# A fitted model's guesses for possibly hypothetical materials (not first-principles results)

[ML-RPBE] orthorhombic GaLaSnY(100) (space group Amm2, No. 38): ΔE_C (RPBE) = 2.49 eV